Surrogate-model predictions for materials that may not exist (not first-principles results):

triclinic Cu₃ZnF₈ [P1, no. 1] / ML-HSE06 hybrid DFT / electronic permittivity: 2.32